Predictions of a model fitted to DFT for real and hypothetical materials (not simulated directly)

amorphous Ga2O3 on 4H-SiC
functional: ML-r2SCAN with hybrid band edges
remark: a learned potential made the glass; this method failed a lab check
electron barrier: -1.06 eV

amorphous Ga2Ti2O7 on AlGaAs2
functional: ML-r2SCAN with hybrid band edges
remark: a learned potential made the glass; this method failed a lab check
electron barrier: 0.20 eV

film of a-Al$_{0.8}$Si$_{0.2}$O$_{1.6}$ on InAs
functional: ML-r2SCAN with hybrid band edges
remark: a learned potential made the glass; this method failed a lab check
electron barrier: 3.98 eV

film of a-Mg$_{0.5}$Zr$_{0.5}$O$_{1.09}$N$_{0.27}$ on 4H-SiC
functional: ML-r2SCAN with hybrid band edges
remark: a learned potential made the glass; this method failed a lab check
electron barrier: 0.07 eV

film of a-Y$_{0.8}$Hf$_{0.2}$O$_{0.97}$N$_{0.42}$ on ML WSe$_2$
functional: ML-r2SCAN with hybrid band edges
remark: a learned potential made the glass; this method failed a lab check
electron barrier: 2.32 eV

film of a-Al$_{0.8}$Zr$_{0.2}$O$_{1.6}$ on Ge$_7$Sn
functional: ML-r2SCAN with hybrid band edges
remark: a learned potential made the glass; this method failed a lab check
electron barrier: 3.20 eV

film of a-Lu$_{0.5}$Sr$_{0.5}$O$_{0.91}$N$_{0.23}$ on GaN
functional: ML-r2SCAN with hybrid band edges
remark: a learned potential made the glass; this method failed a lab check
electron barrier: 0.85 eV

amorphous Sc0.5Ge0.5O1.5N0.17 on GaN
functional: ML-r2SCAN with hybrid band edges
remark: a learned potential made the glass; this method failed a lab check
electron barrier: 1.44 eV